Surrogate-model predictions

With ML-estimated r2SCAN+rVV10, we obtain for Pnma SrHfO3(101) on Fd-3m CoCr2O4(100) a work of separation (WoS) of 2.2 J m-2.